ML estimates for real and hypothetical materials (not calculations):

| Formula | Method | Remark | Result |
|---|---|---|---|
| MgTe0.375Se0.625/Mg0.5Hg0.5Se heterojunction, strained to GaSb (110) | ML-HSE06 + spin-orbit coupling | this method failed a lab check | valence band offset (MgSe0.625Te0.375 relative to Hg0.5Mg0.5Se) -0.08 eV |
| Al0.9375In0.0625Sb/Ga0.875Al0.125Sb heterojunction, strained to GaSb (001) | ML-HSE06 + spin-orbit coupling | this method failed a lab check | valence band offset (In0.0625Al0.9375Sb relative to Al0.125Ga0.875Sb) -0.33 eV |
| Ga0.6875In0.3125As/Ga0.3125Al0.6875As heterojunction, strained to GaAs0.75Sb0.25 (001) | ML-HSE06 + spin-orbit coupling | this method failed a lab check | valence band offset (In0.3125Ga0.6875As relative to Al0.6875Ga0.3125As) 0.34 eV |
| GaSb0.5625P0.4375/In0.9375Ga0.0625As0.25P0.75 heterojunction, strained to GaAs (001) | ML-HSE06 + spin-orbit coupling | this method failed a lab check | valence band offset (GaP0.4375Sb0.5625 relative to In0.9375Ga0.0625As0.25P0.75) 0.62 eV |
| Cd0.8125Mg0.1875S0.125Te0.875/Mg0.875Zn0.125Te heterojunction, strained to Zn0.125Cd0.875Te (001) | ML-HSE06 + spin-orbit coupling | this method failed a lab check | valence band offset (Cd0.8125Mg0.1875S0.125Te0.875 relative to Zn0.125Mg0.875Te) 0.40 eV |
| Cd0.3125Hg0.6875Te/MgTe0.9375Se0.0625 heterojunction, strained to CdTe (001) | ML-HSE06 + spin-orbit coupling | this method failed a lab check | valence band offset (Hg0.6875Cd0.3125Te relative to MgSe0.0625Te0.9375) 0.96 eV |
| In0.8125Ga0.1875As/In0.3125Al0.6875P on GaAs(001) | ML-HSE06 + spin-orbit coupling | this method failed a lab check | valence band offset (In0.8125Ga0.1875As relative to In0.3125Al0.6875P) 1.06 eV |
| Al0.375In0.625Sb/In0.1875Al0.8125As0.1875P0.8125 heterojunction, strained to GaAs0.8125P0.1875 (001) | ML-HSE06 + spin-orbit coupling | this method failed a lab check | valence band offset (In0.625Al0.375Sb relative to In0.1875Al0.8125As0.1875P0.8125) 1.97 eV |